Note: every value here is a machine-learned estimate of the named method's result; none was calculated or measured. Some random noise has been added.

Our estimated DFT (r2SCAN) estimate of the relaxed interfacial work of separation for the interface between Cr(110) and VC(001) containing a sheet density of 5.2e14 C atoms per cm² (remark: not checked against measurements) is about 2.6 J/m2.
Next is the vanadium interstitial at the plane of contact between Au and Si(111) (remark: an idealized interface), where estimated DFT (r2SCAN) puts the segregation energy (dopant energy at the best interface site minus that inside the semiconductor) at -1.46 eV.
The predicted interfacial segregation energy (energy at the preferred interface site, taking the semiconductor interior as zero) for Bi at a site normally held by Si at the junction of Ni₂Ga₃ (relaxed from COD 7221118) and Si(110) (remark: an idealized interface), using estimated DFT (r2SCAN), is -0.8 eV.
Property: binding energy Eb for neutral pair from neutral constituents (energy cost of separating the pair); system: the complex formed by F in an interstitial position and Zn in an interstitial position in zinc-blende boron arsenide; estimated hybrid DFT (HSE06) value: 1.6 eV.
Within estimated hybrid DFT (HSE06), the pair binding energy (positive if bound) for neutral defects for a nearest-neighbor Al_i–Ru_Ge pair in zinc-blende SiGe (F-43m, no. 216, long-range-ordered alloy) comes to 2.46 eV.
As for the Sn–B complex (Sn_Ge–B_i) in Ge, the complex binding energy for neutral defects (energy cost of separating the pair) with estimated hybrid DFT (HSE06) comes out at 0.3 eV.
Modelling the Ag_i defect at the Si(111) face beneath a layer of Cr (bcc) (remark: an idealized interface) with estimated DFT (r2SCAN), one finds that the interfacial segregation energy is -1.6 eV.
The value we adopt for the estimated DFT (r2SCAN) relaxed separation energy per unit area of MgO(110) coated with CuZn(110), with H at 0.58 monolayer coverage at the boundary (remark: not checked against measurements) is about 1.1 J/m2.
The estimated DFT (r2SCAN) work of separation for the Ga(010)-on-BeO(11-20) interface carrying a sheet density of 5.9e14 O atoms per cm² (remark: not checked against measurements) is about 1.20 J/m2.
Density functional theory with estimated hybrid DFT (HSE06) puts the E_bind for neutral pair from neutral constituents (positive if bound) for the Be(Ge)–Mn(i) pair in α-quartz germania (P3_121) at 6.7 eV.
Note that the estimated DFT (r2SCAN) interface segregation energy (referenced to the dopant inside the semiconductor, negative if the best interface site attracts it) for Al substituting for Si at the junction of CoSi₂ and Si(110) (remark: an idealized interface) is -1.04 eV.
Q: What is the estimated DFT (r2SCAN) segregation energy (energy change on moving the dopant from inside the semiconductor to its most stable interface site) for an interface between CaGe₂ and Si(111) containing the Cr_i defect (remark: an idealized interface)? A: -0.5 eV.
The estimated DFT (r2SCAN) value of the separation energy per unit area (after relaxation, impurity kept on the side that minimizes the energy) for Ag(001) on HfC(001) with S impurities at 5.6e14 cm⁻² trapped beneath the film (remark: not checked against measurements) is 0.3 J/m2.
The impurity-modified work of separation obtained with estimated r²SCAN+rVV10 for Pb(001) on TaSi₂(11-21) with 3.5e14 Cl atoms per square centimetre trapped beneath the film (remark: this method has passed no lab check, and failed one on pairs that react) is 0.8 J/m2.
The short answer is that the estimated DFT (r2SCAN) segregation energy (negative when the best interface site is more stable than a site inside the semiconductor) for the Zn interstitial at the amorphous Tm₀.₇Al₀.₃O₀.₉₁N₀.₃₉/SiGe₃(001) interface (remark: an idealized interface; a learned potential made the glass) is about -4.09 eV.
